Estimates, from a fitted model

For each compound: ML-estimated energy gap [eV]; ML-estimated modulus of rigidity [GPa]; ML-estimated formation energy [eV per atom]
NiSe₀.₉Ti₀.₁O₄ | 3.41, 44.2, -1.1
In₀.₂₄Ga₀.₇₆Cu₀.₇₈Se₂ (space group No. 122) | 1.42, 26.5, -0.58
K3NaMn3Se8 | 1.43, 11.5, -0.9
Fe₂GdO₅Sr (space group No. 51) | 1.58, 69, -2.6
Y0.998Nd0.002PO4 | 8.57, 65, -3.4
Be₂EuP₂ | 0.97, 58, -0.9
Ba3YSe5 | 2.09, 23.2, -2.2
SrAs2 | 0.90, 24.1, -0.8
Be₀.₉Zn₀.₁O | 8.28, 123, -3.0
CGa₄O₄ | 3.86, 53, -1.7
IrFO | 1.68, 53, -1.0
LiGa(SnSe3)2 | 2.13, 14.5, -0.69
In₀.₈Ga₀.₂N | 1.26, 65, -0.20
Cu3AsS3Se | 1.11, 29.7, -0.22
Sr₃Sn₂.₅₉Bi₀.₄₁Se₈ | 1.41, 18.0, -1.2
NaRb2YI6 (space group P21/c) | 3.64, 6.3, -1.7
ZnAl₁.₉₂Ga₀.₀₈Se₄ | 3.33, 26.9, -1.0
CsCu5Te3 (space group P42/mnm) | 0.83, 16.2, -0.35
CsPbBr₂.₉Cl₀.₁ | 2.38, 7.4, -1.4
BP₀.₉₅Cl₀.₀₅ (space group No. 194) | 2.18, 103, -0.46
Rb₄CuBi₀.₈Sb₁.₂Cl₁₂ | 1.49, 8.1, -1.5
AgCa₂Mg₂Sb₃ | 0.90, 29.1, -0.77
EuTiO3Br | 2.62, 38.4, -3.1
GeS₃Sc | 2.11, 23.0, -1.3
GeLaSe₃ (space group No. 148) | 1.77, 21.3, -1.4
CsAl3Zn2Se7 | 3.29, 16.9, -1.1
Ga₀.₆₈In₀.₃₂As₀.₁₈P₀.₈₂ | 1.99, 43.6, -0.46
HgS₃Sr₂ | 2.60, 24.4, -1.7
In₇RbSe₁₁ | 1.77, 13.3, -0.73
CaCu2SiSe4 | 2.43, 21.9, -0.9
K6ZnAgP3 | 1.42, 10.5, -0.46
Zn0.88Hg0.12Se | 1.86, 26.3, -0.77